| Formula | Space group | System | Method | Remark | Result |
|---|---|---|---|---|---|
| NiSi(111) covered by Zr(0001) | - | - | ML-r2SCAN+rVV10 | this method failed a lab check | W<sub>sep</sub> 4.19 J m-2 |
| amorphous 62.9SiO<sub>2</sub>–25.8Sc<sub>2</sub>O<sub>3</sub>–11.3TiO<sub>2</sub> (mol%) | - | - | ML-r²SCAN | a learned potential made the glass | energy of formation (E<sub>form</sub>) -3.21 eV per atom |
| RuFeTiSi | F-43m, no. 216 | Al atom occupying a Si lattice site | ML-r2SCAN with HSE06 band edges | further charges may be stable | (-1/0) defect level above the top of the valence band 0.00 eV |
| SmSc2Si2 | I4/mmm | (103) surface | ML-RPBE | - | adsorption energy of atomic oxygen at the GGA-RPBE level -2.87 eV |
| Ba<sub>6</sub>Ga<sub>3</sub>GeAu<sub>8</sub> | P4/mmm, no. 123 | - | ML-r²SCAN | - | predicted energy band gap 0.00 eV |
| (011) Os<sub>10</sub>Ta<sub>3</sub>Hf<sub>2</sub>Sc<sub>5</sub> surface | Immm, no. 71 | - | ML-PBEsol | - | specific surface energy 3.10 J m-2 |
| TiCu<sub>2</sub>Se<sub>3</sub> | C2/m, no. 12 | Ni atom occupying a Cu lattice site, in the growth that favours it most | ML-r2SCAN with HSE06 band edges | further charges may be stable | midgap formation energy 0.44 eV |
| (010) Zn<sub>2</sub>Pd<sub>3</sub> surface | Cmmm, no. 65 | - | ML-r²SCAN | - | work function Φ 4.56 eV |
| Cu<sub>3</sub>Ti<sub>2</sub>Y<sub>5</sub>Ge<sub>5</sub> | Amm2, no. 38 | - | ML-PBEsol | - | shear modulus G 61 GPa |
| Ama2 Sr2GeSe4(010) on Fm-3m GeTe(110) | - | - | ML-r2SCAN+rVV10 with HSE06 band edges | - | VBO (Sr<sub>2</sub>GeSe<sub>4</sub> relative to GeTe) -1.41 eV |
| Sn<sub>2</sub>IrGe<sub>2</sub> | C2/m, no. 12 | - | ML-PBEsol | - | shear modulus G 43.4 GPa |
| YPd<sub>3</sub>/InGaAs<sub>2</sub>(001) | - | - | ML-r2SCAN with HSE06 band edges | this method failed a lab check | Schottky barrier Φ<sub>n</sub> -0.12 eV |
| Ta<sub>2</sub>O<sub>5</sub>(111) covered by Ni(111) | - | - | ML-r2SCAN+rVV10 with HSE06 band edges | - | Schottky barrier Φ<sub>n</sub> 1.19 eV |
| monoclinic ScNbO<sub>4</sub>(010)/cubic Sc<sub>2</sub>O<sub>3</sub>(100) interface | - | - | ML-r2SCAN+rVV10 with HSE06 band edges | - | VBO (ScNbO<sub>4</sub> relative to Sc<sub>2</sub>O<sub>3</sub>) -0.39 eV |
| Ga<sub>4</sub>CdAs<sub>4</sub>S | Cm, no. 8 | at 300 K | ML-r2SCAN+rVV10 | - | isotopically pure κ<sub>ph</sub> 13.2 W m-1 K-1 |
| amorphous Ta60Sc26Ti14 oxide | - | - | ML-r²SCAN | a learned potential made the glass | energy of formation (E<sub>form</sub>) -2.99 eV per atom |